Machine-learning estimates, not calculations

{"formula": "HfSiO4", "sg": "I41/amd", "case": "Fe migration by the interstitial mechanism, zircon-type, charge +2", "xc": "estimated r2SCAN", "migration barrier [eV]": 0.66}
{"formula": "wurtzite BeO", "case": "zinc on the beryllium site next to an extra, interstitial nickel atom", "xc": "ML-estimated HSE06", "charge-neutral pair binding energy [eV]": 0.59}
{"formula": "2H-MoS2", "case": "one Cl atom in place of a host S atom and one N atom in an interstitial position on neighbouring sites", "xc": "estimated HSE06", "binding energy of the complex formed via Cl_S(+1) + N_i(0) → Cl_S–N_i(+1) [eV]": 0.24}
{"formula": "4H-SiC", "case": "Br on Si's site next to O on C's site", "xc": "estimated HSE06", "remark": "shallow levels aren't counted", "ε(+1/0) − E_V [eV]": 2.47}
{"formula": "bulk 2H-WSe2", "case": "Ta interstitial, q = +2", "xc": "ML-HSE06", "long-range migration barrier [eV]": 1.75}
{"formula": "hexagonal GaN", "case": "S_N-V_Ga complex", "xc": "ML-predicted HSE06", "defect-pair binding energy for S_N(+1) + v_Ga(-3) → S_N–v_Ga(-2) [eV]": 2.9}
{"formula": "diamond cubic Si", "sg": "Fd-3m", "case": "Ag on Si's site next to Sn on Si's site", "xc": "ML-estimated HSE06", "binding energy (positive if they attract) (Fermi level at the valence band's top) [eV]": 0.34}
{"formula": "zinc-blende GaP", "case": "diffusing C interstitials in the -2 charge state", "xc": "ML-predicted r2SCAN", "kinetic barrier to long-range diffusion [eV]": 1.12}
{"formula": "litharge-type SnO", "case": "single P atom replacing Sn with one Ga atom in place of a host Sn atom as its nearest neighbour", "xc": "estimated HSE06", "binding energy (positive if they attract) (Fermi level at mid-gap) [eV]": 0.38}
{"formula": "beta-Si3N4", "sg": "P63/m", "case": "interstitial C next to interstitial vanadium (V, which isn't a vacancy)", "xc": "ML-predicted HSE", "E_bind for Cᵢ⁰ + vanadiumᵢ⁺ -> (Cᵢ-vanadiumᵢ)⁺ (positive = bound) [eV]": 2.34}
{"formula": "monoclinic HfO2", "case": "C_i-Mn_i pair", "xc": "ML-HSE06", "binding energy at E_F = the conduction band's bottom [eV]": 0.14}
{"formula": "wurtzite AlN", "sg": "P63mc", "case": "complex of P substituting for Al and a single La atom replacing Al at nearest-neighbour separation", "xc": "ML-HSE06", "E_B (neutral) [eV]": 0.66}
{"formula": "monoclinic ZrO2", "case": "nearest-neighbour pair of the Ge_Zr substitutional defect and an extra N atom between lattice sites", "xc": "surrogate HSE06", "binding energy (positive if they attract) (between neutral defects) [eV]": 0.77}
{"formula": "zinc-blende InP", "case": "nearest-neighbor pair of tungsten substituting for indium and sulfur at a phosphorus site", "xc": "ML-HSE06", "binding energy in the neutral charge state [eV]": 0.5}
{"formula": "wurtzite ZnO", "case": "P-on-Zn substitution with a single F interstitial as its nearest neighbour", "xc": "estimated HSE06", "binding energy of the 0 complex [eV]": 1.01}
{"formula": "tetragonal SrTiO3", "case": "Sn_Ti substitutional defect in the first coordination shell of one Si atom in place of a host Sr atom", "xc": "ML-estimated HSE06", "binding energy of the pair in charge state +2 [eV]": 0.01}